Al0.39Si0.34Y0.27O1.386N0.189 glass was studied in ML-r2SCAN+rVV10 (remark: a learned potential made the glass), where its density equals 3.56 g/cm³.
amorphous (SiO2)0.901(B2O3)0.066(Ta2O5)0.033 was studied in ML-r2SCAN+rVV10 (remark: a learned potential made the glass), where its density equals 2.48 g/cm³.
Within ML-r2SCAN+rVV10, amorphous ZrO2–HfO2–SiO2 (79 mol% ZrO2, 18 mol% HfO2, 3 mol% SiO2) (remark: a learned potential made the glass) is found to have a density of 6.16 g/cm³.
amorphous (ZrO2)0.701(La2O3)0.182(Nb2O5)0.117 was studied in ML-r2SCAN+rVV10 (remark: a learned potential made the glass), where its density equals 5.61 g/cm³.
amorphous (In2O3)0.22(MgO)0.439(SnO2)0.232(HfO2)0.11 was studied in ML-r2SCAN+rVV10 (remark: a learned potential made the glass), where its density equals 6.10 g/cm³.
amorphous Zn52In21Ga20Zr7 oxide was studied in ML-r2SCAN+rVV10 (remark: a learned potential made the glass), where its density equals 5.80 g/cm³.
amorphous Mg46Si6S48 (at.%) was studied in ML-r2SCAN+rVV10 (remark: a learned potential made the glass), where its density equals 2.50 g/cm³.
amorphous Mg0.5Si0.5O0.6N0.6 was studied in ML-r2SCAN+rVV10 (remark: a learned potential made the glass), where its density equals 2.89 g/cm³.
amorphous As24Si28S36Se12 was studied in ML-r2SCAN+rVV10 (remark: a learned potential made the glass), where its density equals 2.78 g/cm³.
amorphous Ge13Te65S22 (at.%) was studied in ML-r2SCAN+rVV10 (remark: a learned potential made the glass), where its density equals 4.93 g/cm³.
amorphous Ti56Hf6S38 (at.%) was studied in ML-r2SCAN+rVV10 (remark: a learned potential made the glass), where its density equals 5.14 g/cm³.
amorphous (Sc2O3)0.44(SiO2)0.299(ZrO2)0.209(Al2O3)0.052 was studied in ML-r2SCAN+rVV10 (remark: a learned potential made the glass), where its density equals 3.75 g/cm³.